Learned estimates of DFT results for known or invented materials

We ran ML-r2SCAN+D3 on Ge–As–S glass (34 at.% Ge, 14 at.% As and 52 at.% S) (remark: a learned potential made the glass) and found that its estimated gap without tail states is 1.84 eV.
We ran ML-HSE06 hybrid DFT on AlMgSiOx glass (Al:Mg:Si = 74:20:6) (remark: a learned potential made the glass) and found that its estimated gap with tail states is 5.06 eV.
When Ge–As–Te glass (17 at.% Ge, 36 at.% As and 47 at.% Te) is calculated with ML-HSE06 hybrid DFT (remark: a learned potential made the glass), the estimated gap without tail states is 1.39 eV.
When Te-Ti-O-N glass (cation ratio Te:Ti = 71:29, N/(N+O) = 0.17) is calculated with ML-HSE06 hybrid DFT (remark: a learned potential made the glass), the estimated gap with tail states is 2.89 eV.
We ran ML-HSE06 hybrid DFT on silicon yttrium lanthanum oxide glass (Y/(Si+Y+La) = 0.14, La/(Si+Y+La) = 0.08) (remark: a learned potential made the glass) and found that its estimated gap with tail states is 5.90 eV.
When Mg-Al-O-N glass (cation ratio Mg:Al = 57:43, N/(N+O) = 0.18) is calculated with ML-r2SCAN meta-GGA (remark: a learned potential made the glass), the estimated gap with tail states is 2.73 eV.
When amorphous La50As31Ta19 oxynitride with 21% N is calculated with ML-r2SCAN meta-GGA (remark: a learned potential made the glass), the estimated gap with tail states is 3.10 eV.
When amorphous As12S11Te66Se11 is calculated with ML-r2SCAN+D3 (remark: a learned potential made the glass), the estimated gap without tail states is 1.00 eV.
When Ga-Mg-O-N glass (cation ratio Ga:Mg = 58:42, N/(N+O) = 0.1) is calculated with ML-r2SCAN meta-GGA (remark: a learned potential made the glass), the estimated gap with tail states is 2.75 eV.
When Ga–Ge–Si–Te–Se glass (14 at.% Ga, 40 at.% Ge, 4 at.% Si, 12 at.% Te and 30 at.% Se) is calculated with ML-HSE06 hybrid DFT (remark: a learned potential made the glass), the estimated gap without tail states is 1.67 eV.
We ran ML-r2SCAN+D3 on amorphous Ge36Sb22Ga10Te32 (remark: a learned potential made the glass) and found that its estimated gap without tail states is 1.05 eV.
When Sn–Te–Se glass (27 at.% Sn, 45 at.% Te and 28 at.% Se) is calculated with ML-HSE06 hybrid DFT (remark: a learned potential made the glass), the estimated gap without tail states is 1.31 eV.
We ran ML-r2SCAN+D3 on amorphous Ge47As8S45 (remark: a learned potential made the glass) and found that its estimated gap without tail states is 1.56 eV.
We ran ML-r2SCAN meta-GGA on SiLaTiOx glass (Si:La:Ti = 68:29:3) (remark: a learned potential made the glass) and found that its estimated gap with tail states is 4.07 eV.
When amorphous Ge31S29Se40 is calculated with ML-HSE06 hybrid DFT (remark: a learned potential made the glass), the estimated gap without tail states is 2.55 eV.
When amorphous As62Ta38 oxide is calculated with ML-HSE06 hybrid DFT (remark: a learned potential made the glass), the estimated gap with tail states is 4.52 eV.